A fitted model's guesses for possibly hypothetical materials.

ML-r²SCAN with HSE06 band edges run on tetragonal ZnIn2SnP4 (No. 121), Sb replacing Sn, in the growth environment that most promotes this defect (remark: further charges may be stable) finished: defect formation energy of the +1 charge state for EF at the valence band edge = 0.2 eV